Estimates for ideal, clean interfaces

We ran estimated r2SCAN+rVV10 on a Ni2In3(0001)/SrGeTeO6(11-22) junction (remark: this method failed a lab check: work of separation) and found that its work of separation is 1.6 J m-2.